Formula  Method  Remark  Work of interfacial separation per unit area [J/m2]
Sb(0001)/Al-terminated Ti3AlC2(0001)  ML-r2SCAN+rVV10  this method failed a lab check  0.84
Pb(111)/Ti2N(110)  ML-r2SCAN+rVV10  this method failed a lab check  2.24
K(110)/Al2SiO5(101)  ML-r2SCAN+rVV10  this method failed a lab check  0.59
Mo(110)/rock salt-type TaN(110)  ML-r2SCAN+rVV10  this method failed a lab check  4.64
Bi(0001)/Pd2Si(0001)  ML-r2SCAN+rVV10  this method failed a lab check  1.20
Y(0001)/N-terminated Ta2N(11−21)  ML-r2SCAN+rVV10  this method failed a lab check  3.14
Nb(110)/BeO(11−20)  ML-r2SCAN+rVV10  this method failed a lab check  1.13
Os(0001)/Mo5Si3(101)  ML-r2SCAN+rVV10  this method failed a lab check  4.99